Machine-learning estimates, not calculations

crystal  functional  remark  ideal work of separation (W_sep) [J m⁻²]
cubic YIr2 (111)/cubic TmMg (100) stack  ML-r2SCAN+rVV10  -  3.53
fcc Pb (111)/cubic YPt3 (100) stack  ML-r2SCAN+rVV10  -  2.9
hexagonal WN (10-10)/cubic CaS (100) stack  ML-r2SCAN+rVV10  this method failed a lab check: work of separation  0.49
Fm-3m ThGe(100) on R-3m PtCoO2(01-12)  ML-r2SCAN+rVV10  -  2.43
tetragonal Ta2B (001)/tetragonal AuI (001) stack  ML-r2SCAN+rVV10  this method failed a lab check: work of separation  1.44
cubic GeTe (110)/cubic Ge (100) stack  ML-r2SCAN+rVV10  -  1.38
tetragonal CdZnTe2 (112) [zincblende (110)]/monoclinic BaBiO3 (111) stack  ML-r2SCAN+rVV10  -  0.75
orthorhombic Nb2B3 (010)/pyrochlore Bi2Ru2O7 (100) stack  ML-r2SCAN+rVV10  -  3.62